orthorhombic Ga2 La3 Sn2 in Immm, #71 | ML-DFT (r2SCAN) | sunlight absorbed by an opaque piece: 52 %
cubic Au4 Pt1 in Im$\bar{3}$m, #229 | ML-DFT (r2SCAN) | sunlight absorbed by an opaque piece: 31 %
tetragonal Ag1 Ga4 Rh3 Sc2 in P$\bar{4}$m2, #115 | ML-DFT (r2SCAN) | sunlight absorbed by an opaque piece: 37 %
orthorhombic Hf4 Pt1 Rh3 in Pmm2, #25 | ML-DFT (r2SCAN) | sunlight absorbed by an opaque piece: 44 %
YCu5C2 in Immm | ML-DFT (r2SCAN) | sunlight absorbed by an opaque piece: 42 %
ScRu2Al in P4/mmm | ML-DFT (r2SCAN) | sunlight absorbed by an opaque piece: 39 %
tetragonal Ag4 La1 Sn8 in I4/mmm, #139 | ML-DFT (r2SCAN) | sunlight absorbed by an opaque piece: 26 %
triclinic Ba3 P3 Ru1 in P1, #1 | ML-DFT (r2SCAN) | sunlight absorbed by an opaque piece: 63 %
orthorhombic Ca2 Ga3 Mo4 Rh14 Sn5 in Cmm2, #35 | ML-DFT (r2SCAN) | sunlight absorbed by an opaque piece: 42 %
monoclinic Si2 Sn1 Te3 Y6 in C2/m, #12 | ML-r2SCAN+rVV10 | sunlight absorbed by an opaque piece: 60 %
tetragonal Cu1 La1 Mg1 Sn2 in I$\bar{4}$m2, #119 | ML-DFT (r2SCAN) | sunlight absorbed by an opaque piece: 47 %
hexagonal Be4 Cu1 Ge1 Pt2 Ru2 in P$\bar{6}$m2, #187 | ML-DFT (r2SCAN) | sunlight absorbed by an opaque piece: 42 %
NaDy2C2 in I4/mmm | ML-DFT (r2SCAN) | sunlight absorbed by an opaque piece: 57 %
orthorhombic Cu1 P1 Rh1 in Pnma, #62 | ML-DFT (r2SCAN) | sunlight absorbed by an opaque piece: 47 %
Zr2Bi12In7 in C2/c | ML-DFT (r2SCAN) | sunlight absorbed by an opaque piece: 29 %
orthorhombic Bi1 Pd2 Pt1 in Pmma, #51 | ML-r2SCAN+rVV10 | sunlight absorbed by an opaque piece: 36 %
cubic Ca1 Co1 Si1 Sn1 in F$\bar{4}$3m, #216 | ML-DFT (r2SCAN) | sunlight absorbed by an opaque piece: 45 %
tetragonal La1 P1 Pd2 Sb1 in P4/nmm, #129 | ML-DFT (r2SCAN) | sunlight absorbed by an opaque piece: 46 %
Sr6AuN in C2/m | ML-r2SCAN+rVV10 | sunlight absorbed by an opaque piece: 47 %
Ni12GeB5 in Imm2 | ML-DFT (r2SCAN) | sunlight absorbed by an opaque piece: 38 %
tetragonal Fe3 Ga1 Pt24 Th3 U1 in P4/mmm, #123 | ML-DFT (r2SCAN) | sunlight absorbed by an opaque piece: 40 %
Ce3OsSi in Fmmm | ML-DFT (r2SCAN) | sunlight absorbed by an opaque piece: 41 %
orthorhombic Ag4 As4 Ba3 in Immm, #71 | ML-r2SCAN+rVV10 | sunlight absorbed by an opaque piece: 61 %
orthorhombic Ag3 Ba1 Ca2 in Cmcm, #63 | ML-DFT (r2SCAN) | sunlight absorbed by an opaque piece: 35 %